# Properties predicted by machine learning for possibly hypothetical materials (not calculations)

We ran ML-r2SCAN with HSE06's shift on amorphous silicon aluminum boron titanium oxide (Al/(Si+Al+B+Ti) = 0.33, B/(Si+Al+B+Ti) = 0.11, Ti/(Si+Al+B+Ti) = 0.08) (remark: a learned potential made the glass; this method failed a lab check) and found that its predicted Tauc gap is 4.56 eV.

We ran an ML model of a dielectric-dependent hybrid with spin–orbit coupling on β-Al0.5Ga1.5O3/β-Al1.25Ga0.75O3 on β-Al0.5Ga1.5O3(−201) (remark: this method failed a lab check) and found that its electron barrier from the first layer into the second is 0.71 eV.

We ran ML-HSE06 with spin–orbit coupling on InₓGa₁₋ₓP (x = 0.4375)/InₓAl₁₋ₓAs (x = 0.9375), strained to GaAs (001) (remark: this method failed a lab check) and found that its hole barrier from the first layer into the second is -0.74 eV.

When fluorine incorporated on the oxygen sublattice in O₇Sc₂Si₂ (C2/m, No. 12) (optimal growth conditions for forming the defect) is calculated with ML-r2SCAN with HSE06 band edges (remark: further charges may be stable), the formation energy with Fermi level in mid gap is -0.07 eV.

We ran ML-r2SCAN+U on a neutral mercury vacancy in CoFHg₂O₃ (Cm, No. 8) (Hg-rich) and found that its formation energy is 2.57 eV.

When Cs3MnF7 (P4/mbm) is calculated with ML-r2SCAN+U, the hole mass is 5.4 m_e.

We ran ML-RPBE on Ta₄Ti₂V (001) (P-1, No. 2) and found that its adsorption energy of H by RPBE is -0.89 eV.

We ran ML-HSE on Cu₂RbSe₄U (P1, No. 1) and found that its predicted band gap is 1.32 eV.

When the CaMg₂As₂(0001) (P-3m1)/InSe(0001) (P6₃/mmc) interface is calculated with ML-r2SCAN+rVV10 (remark: this method failed a lab check), the work of separation is 0.36 J/m².

When CrFeMn (I4mm, No. 107) is calculated with ML-r²SCAN, the plasma frequency is 3.79 eV.

We ran ML-r2SCAN+rVV10 on Cd3BeTe4 (R3) (at 300 K) and found that its isotopically pure lattice thermal conductivity is 3.22 W/(m K).

When the PbCl₂(001) (Pnma)/Ca₂Ge(100) (Pnma) interface, lattice match 2 is calculated with ML-r2SCAN+rVV10 with HSE06 band edges, the valence offset (film less substrate) is -3.75 eV.

When chlorine incorporated on the oxygen sublattice in In₆O₁₂Te (R-3, No. 148) is calculated with ML-HSE (remark: further charges may be stable), the transition level above valence band (+1/0) is 2.91 eV.

When IrRh₈Ru₂Tc (Pmm2, No. 25) is calculated with ML-r²SCAN, the formation energy is -0.06 eV per atom.

When BaHfH₃₆C₁₈N₂₄ (Pba2, No. 32) is calculated with ML-HSE, the electronic permittivity is 2.57.

We ran ML-r2SCAN+rVV10 with HSE06 band edges on 1L-MoTe₂ in contact with ZrSiSe (remark: this method failed a lab check) and found that its electron barrier is 1.16 eV.